These calculated values have been blurred a little, so none is exact

At the approximate HSE06 level, the N_i defect immediately neighbouring the As-on-N substitution in wurtzite GaN in P63mc shows a complex binding energy, As_N(0) + N_i(0) → As_N–N_i(0) of -0.31 eV.
According to approximate HSE06, the Ca-on-Hf substitution and N on the O sublattice on neighbouring sites in monoclinic HfO2 (remark: the host may rearrange around Ca_Hf–N_O(+4); Ca_Hf–N_O(+4) may not be converged; the host may rearrange around Ca_Hf(0)) has a binding energy of the +4 complex of 2.2 eV.
According to approximate HSE06, Si substituting for Hf beside B on the Si site in hafnon, HfSiO4 has a binding energy for all-neutral constituents of 1.62 eV.
At the approximate HSE06 level, Hf substituting for Y next to a missing O atom in bixbyite Y2O3 shows a stabilization energy of the pair in Hf_Y(+1) + v_O(+1) → Hf_Y–v_O(+2) of -0.44 eV.
According to approximate HSE06, a nearest-neighbor pair of a missing germanium atom and aluminum on the germanium site in germanium has a binding energy (positive if they attract) (Fermi level at the conduction band's bottom) of 0.69 eV.
According to approximate HSE06, the nearest-neighbour pair of a single Li atom replacing Al and substitutional Li on the Al site in wurtzite AlN (remark: the host may rearrange around Li_Al–Li_Al(0); Li_Al–Li_Al can rearrange into a lower defect) has a binding energy (positive if they attract) (Li_Al(0) + Li_Al(0) → Li_Al–Li_Al(0)) of 0.98 eV.
According to approximate HSE06, a vacancy of In next to interstitial H in c-In2O3 (remark: the host may rearrange around v_In–H_i(+1)) has a defect-pair binding energy for v_In(0) + H_i(+1) → v_In–H_i(+1) of 1.37 eV.
At the approximate HSE06 level, the C-on-O substitution directly beside the F interstitial in alpha-quartz SiO2 in P3221 (remark: C_O–F_i can rearrange into a lower defect; F_i can rearrange into a lower defect) shows a fixed-charge binding energy (q = 0) of 4.61 eV.
According to approximate HSE06, Mg at a B site paired with N at a B site in bulk hexagonal BN has a binding energy of the neutral pair of 2.24 eV.
At the approximate HSE06 level, the nearest-neighbour configuration of substitutional O on the N site and a single N vacancy in beta-Si3N4 in P63/m shows a binding energy associated with O_N(+1) + v_N(+1) → O_N–v_N(+2) of -0.3 eV.
At the approximate HSE06 level, a complex of a V_O vacancy and a vacant Zn site in wurtzite ZnO in P63mc shows a binding energy with the Fermi level at mid-gap of 2.66 eV.
At the approximate HSE06 level, the 1NN complex of Zn on the Ga sublattice with As on the Ga sublattice in ZB GaAs shows a binding energy for As_Ga(0) + Zn_Ga(-1) → As_Ga–Zn_Ga(-1) of -0.17 eV.
According to approximate HSE06, a nearest-neighbor pair of Y substituting for Ge and N at an O site in alpha-quartz GeO2 in P3121 (remark: N_O–Y_Ge can rearrange into a lower defect; the host may rearrange around N_O–Y_Ge(+2); the host may rearrange around N_O(+2); Y_Ge can rearrange into a lower defect) has a fixed-charge binding energy (q = +2) of 4 eV.
At the approximate HSE06 level, a magnesium atom occupying an aluminum site paired with a V_Al vacancy in rhombohedral LaAlO3 (remark: the host may rearrange around Mg_Al–v_Al(0); the host may rearrange around v_Al(+1)) shows a complex binding energy for total charge 0 of 0.57 eV.
According to approximate DFT-HSE06, the complex formed by chlorine substituting for carbon and vanadium substituting for silicon in 4H-silicon carbide has a binding energy (positive if they attract) (Cl_C(+3) + vanadium_Si(0) → Cl_C–vanadium_Si(+3)) of 0.98 eV.
At the approximate HSE06 level, the H interstitial as a nearest neighbour of the H interstitial in 2H-WSe2 shows a E_B (neutral) of 1.43 eV.
At the approximate HSE06 level, a V_F vacancy next to a H_i interstitial in fluorite CaF2 (remark: the atom fills the vacancy) shows a binding energy for v_F(+1) + H_i(-1) → v_F–H_i(0) of 2.34 eV.